Source of all values: a machine-learned model estimating the named method's output, not calculations or measurements. Some random noise has been added.

The short answer is that the ML-estimated r2SCAN+rVV10 film-substrate work of separation (including relaxation, with the impurity remaining on the surface where it is more stable) for the Rh (001)/baddeleyite-type HfO₂ (1̄11) stack with H at 4.6 atoms per nm² between the layers (remark: this method failed a lab check: a work of adhesion's change between two substrates) is about 1.4 J m-2.
ML-estimated r2SCAN+rVV10 film-substrate work of separation (including relaxation, with the impurity remaining on the surface where it is more stable) for the Cu (001)-on-MgB₂ (101̄1) interface carrying F at 0.38 monolayer coverage (remark: this method has passed no lab check, and failed one on pairs that react): 0.60 J m-2.
System: the interface between Al (111) and Nb-terminated NbB₂ (0001) containing Cr at a dose of 5.2e14 cm^-2 (remark: this method has passed no lab check, and failed one on pairs that react); functional: ML-estimated r2SCAN+rVV10; relaxed work of separation: 4.21 J m-2.
Turning to Co (0001)/quartz-type SiO₂ (0001) with Mn at a dose of 3.2e14 cm^-2 between film and substrate (remark: not checked against measurements), the ML-estimated DFT-r2SCAN work of separation (relaxed, with the impurity staying on whichever surface gives the lower energy) amounts to 0.4 J m-2.
Note that the ML-estimated r2SCAN+rVV10 interfacial work of separation for an overlayer of Ru (0001) on SrO (001) with a sheet density of 1.1e15 Cl atoms per cm² at the buried interface (remark: this method failed a lab check: a work of adhesion's change between two substrates) is about 0.7 J m-2.
